Learned estimates of DFT results for possibly hypothetical materials:

When In<sub>6</sub>LaSr (Pmm2) is calculated with ML-r2SCAN, the ε<sub>2</sub>^inter(1.25 eV) is 41.1.
When InZnDy (P6<sub>3</sub>/mmc) is calculated with ML-r2SCAN, the ε<sub>2</sub>^inter(1.25 eV) is 24.1.
When InAl<sub>2</sub>AgSr (Imm2) is calculated with ML-r2SCAN, the ε<sub>2</sub>^inter(1.25 eV) is 15.5.
When Ag<sub>3</sub>Ga<sub>12</sub>Zn<sub>7</sub>Sr<sub>5</sub>Ba<sub>3</sub> (Pmm2) is calculated with ML-r2SCAN, the ε<sub>2</sub>^inter(1.25 eV) is 25.6.
When CdPd<sub>12</sub>Mn<sub>3</sub> (P4/mmm) is calculated with ML-r2SCAN, the ε<sub>2</sub>^inter(1.25 eV) is 23.9.
We ran ML-r2SCAN on Sn<sub>2</sub>Ni<sub>5</sub>Ca<sub>4</sub> (P2/m) and found that its ε<sub>2</sub>^inter(1.25 eV) is 20.8.
When Au<sub>15</sub>Rh<sub>2</sub>SnNi<sub>4</sub> (Fmmm) is calculated with ML-r2SCAN, the ε<sub>2</sub>^inter(1.25 eV) is 32.0.
We ran ML-r2SCAN on RhCuSb4 (P21/c) and found that its ε<sub>2</sub>^inter(1.25 eV) is 40.8.
We ran ML-r2SCAN on AlCu<sub>7</sub>Yb<sub>2</sub> (P-4m2) and found that its ε<sub>2</sub>^inter(1.25 eV) is 27.9.
We ran ML-r2SCAN on AlCaO<sub>4</sub>P<sub>4</sub> (P4/mmm) and found that its ε<sub>2</sub>^inter(1.25 eV) is 1.07.
We ran ML-r2SCAN on InV<sub>2</sub>C (Amm2) and found that its ε<sub>2</sub>^inter(1.25 eV) is 26.5.
When Sn<sub>9</sub>As<sub>6</sub>OS<sub>2</sub> (P31m) is calculated with ML-r2SCAN, the ε<sub>2</sub>^inter(1.25 eV) is 5.17.